None of the values below was calculated or measured; each is a machine-learned estimate of what the named method would yield. Some random noise has been added.

In the case of the 1NN complex of substitutional Ta on the Ge site with Co at an interstitial site in SiGe, ordered as zinc blende (the real alloy is random), the pair dissociation energy (energy needed to split the neutral pair into isolated neutral defects) from surrogate HSE06 is about 1.42 eV.
Question: For the nearest-neighbour pair of the Ti_Ga substitutional defect and a single S interstitial in In0.5Ga0.5As, with In and Ga in alternate (001) planes (the real alloy is mostly random) (remark: all defects neutral), what is the binding energy in surrogate HSE06? Answer: about 0.9 eV.
The predicted stepwise interstitial binding energy for an extra Ti atom between lattice sites bound to the dopant-decorated vacancy Bi4V in silicon (remark: all defects neutral), using surrogate HSE06, is 0.4 eV.
At the surrogate r2SCAN level, the best-site segregation energy (interface minus semiconductor interior) for the Sc interstitial at the HfIr3/Si(001) interface (remark: an idealized interface) is -3.69 eV.
Within surrogate HSE06, the complex binding energy (sum of the two neutral formation energies minus that of the neutral pair) for a pair of adjacent defects in SiGe comprising one Ni atom in place of a host Si atom and N at a site normally held by Si comes to 1.21 eV.
